Estimates, from a fitted model

For each compound: ML-estimated fundamental band gap [electron-volts]; ML-estimated static dielectric constant; ML-estimated highest phonon frequency [meV]; ML-estimated Debye temperature [K]; ML-estimated bulk modulus [GPa]
Cu2Sn0.3Si0.7S3 = 1.83 10.3 68 326 80
AgGeIrS4 (Imma) = 1.35 13.3 52 262 90
Ag2SrGeTe0.04S3.96 = 1.80 12.1 50 218 47
Mg2Mo3Se7Cl8 = 1.75 7.8 55 184 22
SrReH9 = 3.73 8.5 260 317 26
CuRbS3Ti = 0.90 41.2 48 261 42
LiZnFeO3 = 2.17 17.4 77 544 150
Tl0.88Cr0.5In0.5Ag0.1Te2 = 0.55 31.2 26 143 26
La2Co2S2O3 = 1.49 20.9 68 320 90
Cu3Zn2In3S8 (F-43m) = 1.81 10.6 42 280 68
Pb4Sb3S8Cl = 1.49 77 39 188 34
Tl2Bi2Te2PdSe4 = 0.45 58 25 135 34
LaH7PdRu2 = 1.64 20.5 200 359 80
La1.7Nd0.3O3 = 5.18 22.2 68 360 120
Cu2ZnSn0.4Ge0.6S4 = 1.84 10.0 48 330 78
Nb3Bi7O18 = 2.72 68 110 301 74
Cu2GeI4 = 1.45 8.8 27 146 21
Sn0.95In0.04Ga0.028Al0.012Te = 0.32 110 12 188 36
MgNiW2S8 = 1.34 13.7 57 274 52
NdCuTeS = 1.33 19.1 33 245 68
Mo0.1Mn1.9Al2O7 = 2.21 14.0 100 698 180
C39.95Si0.05H42 = 4.66 3.27 410 248 5.5
Mn0.7Zn0.3SiN2 (Pna21) = 3.62 11.2 120 704 190
BaSeF = 2.10 9.8 44 230 43
Ga1.75In0.25Se3 = 2.29 10.6 37 230 41
Pb0.96Hg0.04Se = 0.22 254 5.5 164 52
Hf0.97Fe0.03S2 = 1.98 24.3 41 231 39
Cs1.97K0.03RbBiI6 = 1.96 9.5 17 102 11
TaRuSb0.8Si0.2 = 1.05 29.3 39 302 190
Pb0.96Sn0.04I2 = 2.41 21.9 14 101 15
Cs3AgP4Se8 = 1.92 9.2 53 139 16
Zn0.8Ga0.1P0.2S0.9 = 2.67 9.3 55 334 64